Learned estimates of DFT results for possibly hypothetical materials.

According to ML-r2SCAN+rVV10, double-layer NbSe₂I₂ (remark: this method failed a lab check) has a W_sep of 0.232 J m-2.